Rough figures, taken from calculations and perturbed at random

At the approximate HSE level, C on O's site next to Zr on Al's site in α-Al2O3 (R-3c) (remark: C_O–Zr_Al(-2) is lower with its parts further apart; C_O–Zr_Al(-2) has rearranged away from the named sites; the host may rearrange around C_O–Zr_Al(-2); C_O–Zr_Al(-3) has rearranged away from the named sites; the host may rearrange around C_O–Zr_Al(-3)) shows a transition level ε(2-/3-) measured from the VBM of 8.12 eV.
At the approximate r²SCAN level, vacancy-assisted diffusion of substitutional aluminum on silicon sites in hexagonal silicon carbide (SiC) (P6<sub>3</sub>mc) (4H, q = -1, unpaired electrons: 2) shows a migration energy for two-dimensional diffusion in the (0 0 1) plane of 3.96 eV.
At the approximate r²SCAN level, Cu migration by the interstitial mechanism in Ge (Fd-3m) (diamond-cubic, charge +1) (remark: The lowest form's or the saddle's largest moves, in the smaller cell and then in HSE06, add up to over 0.8 Å, so HSE06's value is less sure) shows a 3D migration barrier of 0.02 eV.
At the approximate HSE level, a vacancy of S next to interstitial H in zinc-blende ZnS (F-43m) shows a transition level ε(3+/+) measured from the VBM of 0.57 eV.
At the approximate HSE level, the Mg<sub>Hf</sub>–Zr<sub>Hf</sub> pair in monoclinic hafnium oxide (P2<sub>1</sub>/c) (remark: the host may rearrange around Mg_Hf–Zr_Hf(+1); a lower state of Mg_Hf–Zr_Hf(+1) may be missing) shows a transition level ε(+/0) measured from the VBM of 1.39 eV.
At the approximate HSE level, vacancy-assisted diffusion of substitutional magnesium on lanthanum sites in trigonal lanthanum oxide (La<sub>2</sub>O<sub>3</sub>) (P-3m1) (hexagonal, q = -4) (remark: The guest and the vacancy have formal charges of one sign, so they may repel, and be kept together only by the definition) shows a migration energy for two-dimensional diffusion in the (0 0 1) plane of 1.09 eV.
According to approximate HSE, the Mg<sub>Hf</sub>–V<sub>O</sub> pair in monoclinic HZO (HfZrO<sub>4</sub>) (Pc) (alloy in an ordered configuration) has a pair binding energy for Mg<sub>Hf</sub>[2-] + V<sub>O</sub>[2-] ⇌ (Mg<sub>Hf</sub>-V<sub>O</sub>)[4-] (isolated defects minus complex) of -0.51 eV.
According to approximate HSE, the C<sub>O</sub>–Nb<sub>Zr</sub> pair in m-zirconia has a transition level ε(-/2-) measured from the VBM of 5.02 eV.
According to approximate r²SCAN, F migration by the interstitial mechanism in GeO2 (P3121) (α-quartz, charge -1) has an E<sub>mig</sub> along [0 0 1] of 0.16 eV.
At the approximate HSE level, the point defect V<sub>Si</sub> in zircon (ZrSiO<sub>4</sub>) (remark: the host may rearrange around v_Si(-1); v_Si can rearrange into a lower defect) shows a transition level ε(-/4-) measured from the VBM of 3.02 eV.
At the approximate HSE level, the C<sub>O</sub>–V<sub>O</sub> pair in alpha-quartz silica (P3<sub>2</sub>21) (remark: C_O–v_O(+2) has rearranged away from the named sites; the host may rearrange around C_O–v_O(+2); a lower state of C_O–v_O(+2) may be missing; C_O–v_O(+2) may not be converged) shows a pair binding energy for C<sub>O</sub>[0] + V<sub>O</sub>[2+] ⇌ (C<sub>O</sub>-V<sub>O</sub>)[2+] (isolated defects minus complex) of 1.01 eV.
According to approximate r²SCAN, interstitial tantalum diffusion in cubic silicon (Si) (Fd-3m) (diamond-cubic, q = +1, unpaired electrons: 2) has a 3D migration barrier of 2.41 eV.